Surrogate-model predictions

{"formula": "zinc-blende GaP", "sg": "F-43m", "case": "one Cl atom in place of a host P atom as a nearest neighbour of the Cl_P substitutional defect", "xc": "ML-estimated HSE06", "remark": "shallow levels aren't counted", "+1/0 level relative to the VBM [eV]": 1.6}
{"formula": "wurtzite BeO", "sg": "P63mc", "case": "Mg on the Be sublattice next to an extra Li atom between lattice sites", "xc": "ML-HSE06", "remark": "shallow levels aren't counted", "-1/-3 charge-state transition energy above the VBM [eV]": 9.5}
{"formula": "monoclinic HfO2", "sg": "P21/c", "case": "Nb_Hf-Te_O complex", "xc": "ML-estimated HSE06", "remark": "shallow levels aren't counted", "transition level above valence band (+3/+1) [eV]": 1.73}
{"formula": "rutile SnO2", "case": "nearest-neighbor pair of Si replacing a Sn atom and substitutional N on the O sublattice", "xc": "surrogate HSE06", "remark": "shallow levels aren't counted", "ε(+3/+2) above the valence band maximum [eV]": 1.2}
{"formula": "low quartz (SiO2)", "case": "Te on the O sublattice directly beside Ga at a site normally held by Si", "xc": "estimated HSE06", "remark": "shallow levels aren't counted", "+1/0 charge-state transition energy above the VBM [eV]": 2.64}
{"formula": "zinc-blende AlAs", "sg": "F-43m", "case": "hafnium on the aluminum site next to silicon replacing an aluminum atom", "xc": "estimated HSE06", "remark": "shallow levels aren't counted", "position of the +1/0 level above the VBM [eV]": 1.94}
{"formula": "diamond cubic Si", "sg": "No. 227", "case": "substitutional Sn atom neighboring an interstitial vanadium atom", "xc": "estimated HSE06 hybrid DFT", "remark": "shallow levels aren't counted", "transition level above valence band (+1/0) [eV]": 1.02}
{"formula": "cuprite Cu2O", "case": "F_i defect with Fe occupying one Cu site as its nearest neighbour", "xc": "estimated HSE06", "remark": "shallow levels aren't counted", "energy of the 0/-1 transition above the valence band top [eV]": 1.84}
{"formula": "wurtzite ZnO", "case": "complex of the O monovacancy and the Ni_i defect at nearest-neighbour separation", "xc": "ML-HSE06", "remark": "shallow levels aren't counted", "+2/+1 level relative to the VBM [eV]": 1.24}
{"formula": "Hf0.5Zr0.5O2 in hafnia's polar orthorhombic form, with Hf and Zr in alternate (001) planes", "case": "substitutional Na on the Zr site directly beside the Ta_Zr substitutional defect", "xc": "ML-HSE06", "remark": "shallow levels aren't counted", "thermodynamic -3/-4 level above the valence band [eV]": 5.52}
{"formula": "hafnon (HfSiO4)", "case": "one Ni atom in an interstitial position immediately neighbouring one Ga atom in place of a host O atom", "xc": "ML-HSE06", "remark": "shallow levels aren't counted", "(-1/-2) level measured from the valence band maximum [eV]": 5.41}
{"formula": "c-BAs", "case": "Ga in place of one B atom beside F replacing an As atom", "xc": "ML-estimated HSE06", "remark": "shallow levels aren't counted", "(0/-1) level measured from the valence band maximum [eV]": 1.38}
{"formula": "bixbyite In2O3", "sg": "Ia-3", "case": "Ca on the In sublattice next to Se substituting for O", "xc": "ML-HSE06", "remark": "shallow levels aren't counted", "+1/-1 level relative to the VBM [eV]": 1.91}
{"formula": "monoclinic ZrO2", "sg": "P21/c", "case": "sodium substituting for zirconium beside manganese substituting for zirconium", "xc": "ML-predicted HSE06", "remark": "shallow levels aren't counted", "transition level above valence band (-4/-5) [eV]": 3.63}
{"formula": "zinc-blende GaSb", "sg": "F-43m", "case": "Ge atom occupying a Ga site next to a Li_i interstitial", "xc": "ML-HSE06", "remark": "shallow levels aren't counted", "ε(+2/0) above the valence band maximum [eV]": 0.62}
{"formula": "4H-SiC", "sg": "P63mc", "case": "K on the C site next to a S_C substitution", "xc": "ML-estimated HSE06", "remark": "shallow levels aren't counted", "ε(+4/+3) − E_V [eV]": 0.14}
{"formula": "diamond-cubic Ge", "sg": "Fd-3m", "case": "N interstitial in the first coordination shell of B substituting for Ge", "xc": "surrogate HSE06", "remark": "shallow levels aren't counted", "thermodynamic 0/-1 level above the valence band [eV]": 0.69}
{"formula": "β-Ga2O3", "case": "cadmium replacing a gallium atom paired with lithium substituting for gallium", "xc": "ML-predicted HSE06", "remark": "shallow levels aren't counted", "energy of the -1/-2 transition above the valence band top [eV]": 1.91}
{"formula": "zinc-blende SiGe", "case": "first-neighbour pair formed by Au at a site normally held by Ge and substitutional Ga on the Ge site, an ordered alloy", "xc": "ML-HSE06", "remark": "shallow levels aren't counted", "transition level for -1/-2 relative to the VBM [eV]": 0.68}
{"formula": "A-La2O3", "case": "H at an interstitial site as a nearest neighbour of Ca at a site normally held by La", "xc": "estimated HSE06", "remark": "shallow levels aren't counted", "transition level above valence band (0/-2) [eV]": 3.56}
{"formula": "CaF2", "sg": "Fm-3m", "case": "substitutional Sn on the Ca sublattice paired with interstitial H", "xc": "ML-estimated HSE06", "remark": "shallow levels aren't counted", "transition level above valence band (+1/-1) [eV]": 6.39}
{"formula": "cubic Sc2O3", "sg": "Ia-3", "case": "Mn_Sc-Si_Sc complex", "xc": "ML-HSE06", "remark": "shallow levels aren't counted", "location of ε(-1/-3) above the valence band edge [eV]": 5.36}
{"formula": "BN", "sg": "F-43m", "case": "nearest-neighbour pair of substitutional C on the N site and Si on the B sublattice", "xc": "estimated HSE06", "remark": "shallow levels aren't counted", "thermodynamic charge transition level (+1/0) from the valence band [eV]": 0.26}
{"formula": "zircon (ZrSiO4)", "case": "Ca_Zr-W_Si complex", "xc": "estimated HSE06", "remark": "shallow levels aren't counted", "transition level above valence band (+2/0) [eV]": 0.34}